Ge5Mo4Cu (P4/mmm); ML-r2SCAN; mean interband ε″ (800–2500 nm) 34.7
Y4Ir3Ge (P4/mmm); ML-r2SCAN; mean interband ε″ (800–2500 nm) 44.0
AuZn8 (I4/mmm); ML-r2SCAN; mean interband ε″ (800–2500 nm) 65.0
Y3Co7Pt2 (P6_3/mmc); ML-r2SCAN; mean interband ε″ (800–2500 nm) 47.2
Zr7Sc3Nb2Ir8 (I4/mmm); ML-r2SCAN; mean interband ε″ (800–2500 nm) 41.5
Mg4Zn2Ag3Pd3 (P4/mmm); ML-r2SCAN; mean interband ε″ (800–2500 nm) 21.8
HfScP2 (P-6m2); ML-r2SCAN; mean interband ε″ (800–2500 nm) 12.9
PtZn7Al12 (R-3); ML-r2SCAN; mean interband ε″ (800–2500 nm) 99.2
LaNiPdGe2 (I-4m2); ML-r2SCAN; mean interband ε″ (800–2500 nm) 20.4
SmTa2Nb6Zn10Sn5 (R-3m); ML-r2SCAN; mean interband ε″ (800–2500 nm) 34.1
Sc12Si3BiSb2Te6 (Cmmm); ML-r2SCAN; mean interband ε″ (800–2500 nm) 10.6
Rh4IrNi (P4/mmm); ML-r2SCAN; mean interband ε″ (800–2500 nm) 85.4